compound	symmetry	method	effective mass of holes [mₑ]
CuMgHgAlSe4	I-4	ML-r2SCAN+rVV10	1.26